Estimated by a model fitted to DFT

P6/mmm HfB2(10-11) on P42/mnm MgF2(110)
functional: ML-estimated r2SCAN+rVV10
remark: this method failed a lab check: work of separation
W_sep: 0.65 J m⁻²

I-42d CaGeN2 (110)/Imma Zn2SnO4 (100) [spinel (110)] interface
functional: ML-estimated r2SCAN+rVV10
W_sep: 1.46 J m⁻²

Pmn2_1 Cu2MgSiS4 (010)/P-3m1 Mg3Nb6O11 (10-10) interface
functional: ML-estimated r2SCAN+rVV10
W_sep: 1.1 J m⁻²

Pb (001)/NiSi2 (111) interface
functional: ML-estimated r2SCAN+rVV10
remark: this method has passed no lab check, and failed one on pairs that react
W_sep: 1.27 J m⁻²

Pm-3m SrMg (100)/F-43m GaSb (100) interface
functional: ML-estimated r2SCAN+rVV10
remark: this method failed a lab check: work of separation
W_sep: 2.18 J m⁻²

Cmcm VB (010)/Cmcm Nb2B3 (010) interface
functional: ML-estimated r2SCAN+rVV10
W_sep: 5.86 J m⁻²

P6_3/mmc Ho (10-10)/Cmcm NiB (010) interface
functional: ML-estimated r2SCAN+rVV10
W_sep: 3.4 J m⁻²

I4/mcm Ta2B (001)/P6_3/mmc NbSe2 (0001) interface
functional: ML-estimated r2SCAN+rVV10
W_sep: 2.57 J m⁻²

P6_3/mmc SrIn2P2 (10-10)/Pm-3m BaZrO3 (110) interface
functional: ML-estimated r2SCAN+rVV10
W_sep: 0.6 J m⁻²

Fd-3m Bi2Ir2O7(100) on P21/m Ta2Se3(10-1)
functional: ML-estimated r2SCAN+rVV10
W_sep: 0.92 J m⁻²

Pnma PtGe (011)/Fm-3m Co2MnAl (111) interface
functional: ML-estimated r2SCAN+rVV10
W_sep: 3.27 J m⁻²

Fm-3m Au (100)/Pm-3m TbMg (100) interface
functional: ML-estimated r2SCAN+rVV10
W_sep: 3.38 J m⁻²